Properties predicted by machine learning for known or invented materials (not calculations)

[ML-r2SCAN+rVV10] TiPt₂Sn intermetallic in #194, (0001) slab: work function = 4.38 eV
[ML-r2SCAN] thorium germanide (ThGe₂) in #139, (100) slab: work function = 3.76 eV